Neural-network predictions for possibly hypothetical materials.

ML-DFT-r2SCAN run on Sc₂Ru₅GaB₂ (P4/mbm) finished: Pugh ratio (K/G) = 2.16
ML-r2SCAN+rVV10 run on Ti2Sb4W2Se7S7 (C2/c) finished: predicted minimum direct band gap with spin-orbit coupling = 0.57 eV
ML-r2SCAN+U run on Ba2AlGa2FeO8 (Cc) finished: zone-center wavenumber νLO of the highest longitudinal mode = 854 cm⁻¹
ML-DFT-r2SCAN run on Nb₃MnC (C2/c) finished: gravimetric heat capacity at constant volume (298 K) = 0.309 J/(g K)
ML-r2SCAN + spin-orbit coupling run on C₁₄H₈Cl₂O₂ (P2₁2₁2) finished: valence-band spin splitting Δv = 0.02 meV
ML-DFT-r2SCAN run on Mg6Pd2Sr (Immm) finished: 550 nm reflectance = 75.5 %
ML-DFT-r2SCAN run on Y₈AlMg₂ (C2/m) finished: C33 = 77 GPa
ML-DFT-r2SCAN run on WIr8 (I4/mmm) finished: C11 = 630 GPa